Within ML-DFT (r2SCAN), Zr6ZnTl [P2/m] is found to have a rigidity modulus of 44 GPa.
Hf3Al5NiIrRuPt [Cm] was studied in ML-DFT (r2SCAN), where its heat of formation equals -0.9 eV atom⁻¹.
Within ML-DFT (r2SCAN), calcium fluoride (CaF2) [Pa-3] is found to have a static εr of 10.
Li vacancy (V(Li)) diffusion in LiZrTiNbCr2O10 [C2/c] (ion charge: 1, path: the easiest) was studied in ML-HSE06 on a learned potential's paths, where its migration energy equals 1.4 eV.
ordered Ba0.5Ca0.5Se [P4/nmm] was studied in ML-r2SCAN+rVV10, where its heat of formation equals -2.3 eV atom⁻¹.
The (102) surface of CsPO2N2H4 [P43212] (from the bulk band edges) was studied in ML-DFT (r2SCAN), where its valence band maximum below the vacuum level equals 5.8 eV.
Within ML-DFT (r2SCAN), Zr3AgTe2Al3 [P-62m] is found to have a heat of formation of -0.5 eV atom⁻¹.
Interstitial Sc in BiScO3 [Ibca] was studied in ML-r2SCAN with HSE06 band edges (remark: further charges may be stable), where its (0/−) level relative to the valence band maximum equals 2.9 eV.
Within ML-r2SCAN with HSE06 band edges, Si on P's site in Ca4SiP4 [P42/nmc] (remark: further charges may be stable) is found to have a (+/0) level relative to the valence band maximum of 0.4 eV.
The (0001) facet of V64AlSi31C32 [P-6m2] was studied in ML-DFT (PBEsol), where its specific surface energy equals 2.7 J m-2.
Within ML-hybrid DFT (HSE06), Ga incorporated on the Mg sublattice in zinc-blende magnesium telluride (remark: further charges may be stable) is found to have a (0/−) level relative to the valence band maximum of 2.5 eV.
Within ML-r2SCAN with HSE06 band edges, NbAl3 on InGaAs2(001) (remark: this method failed a lab check) is found to have a Schottky barrier height for electrons of -0.2 eV.
Within ML-r2SCAN+rVV10, Ru2TeSn3 [R3] is found to have a rigidity modulus of 59 GPa.
Within ML-r2SCAN+rVV10, the (010) facet of HfSbSe [Immm] is found to have a work function φ of 4.7 eV.
CsNa3P4O12·4H2O [Imm2] was studied in ML-r2SCAN+rVV10, where its bulk modulus equals 33 GPa.
Within ML-DFT (r2SCAN), In3V3W2Au4 [P4mm] is found to have a predicted energy band gap of 0.0 eV.